Estimated by a model fitted to DFT

According to ML-estimated r2SCAN, the -2 state of Ta substituting C and migrating via a C vacancy in SiC in F-43m (3C) has a kinetic barrier to long-range diffusion of 4.59 eV.

According to ML-estimated r2SCAN, the Pd interstitial carrying total charge +1 in wurtzite BeO has a hopping barrier for long-range diffusion of 1.11 eV.

According to ML-r2SCAN, interstitial He in TiN in Fm-3m (rock-salt) has a migration barrier of 0.82 eV.

According to ML-r2SCAN, interstitial palladium diffusion in C in Fd-3m (diamond-cubic, charge +2) has an energy barrier for diffusion (excluding formation) of 3.22 eV.

According to ML-predicted r2SCAN, interstitial chromium diffusion in ZrO2 in P42/nmc (tetragonal, charge +3) has a rate-limiting migration barrier of 2.4 eV.

At the ML-DFT (r2SCAN) level, vanadium diffusing interstitially in garnet Y₃Al₅O₁₂ (charge state +2) shows a migration barrier of 1.14 eV.

At the surrogate HSE06 level, interstitial Re, q = +3 in rhombohedral LaAlO3 shows a hopping barrier for long-range diffusion of 2.03 eV.

According to ML-estimated r2SCAN, Si_int(-2) in litharge-type SnO has a kinetic barrier to long-range diffusion of 0.98 eV.

At the ML-estimated HSE06 level, As_i carrying total charge +5 in ZrSiO4 in I41/amd (zircon-type) shows a migration barrier of 1.41 eV.

At the ML-predicted r2SCAN level, interstitial B atoms carrying total charge +1 in GeO2 in P3121 (α-quartz) shows a kinetic barrier to long-range diffusion of 1.48 eV.

According to ML-estimated HSE06, mobile interstitial P carrying total charge +1 in ZnTe in F-43m (zinc-blende) has a migration barrier of 0.63 eV.

At the estimated HSE06 level, Si substituting Ga and migrating via a Ga vacancy with charge 0 in GaSb in F-43m (zinc-blende) shows a migration enthalpy of 1.76 eV.